Estimated by a model fitted to DFT

formula; case; theory; migration barrier [eV]
zinc-blende ZnSe; diffusion of interstitial C, neutral charge state; ML-predicted r²SCAN; 0.94
3C-silicon carbide; diffusion of the Ta(C)-V(C) complex, 1- charge state; ML-predicted HSE06; 5.02
corundum alumina; diffusion of interstitial Cr, 2+ charge state; ML-HSE06; 3.72
polar orthorhombic hafnium oxide; diffusion of interstitial Se, 2+ charge state; ML-estimated r²SCAN; 1.47
zinc-blende ZnTe; diffusion of interstitial P, 1- charge state; estimated r²SCAN; 0.72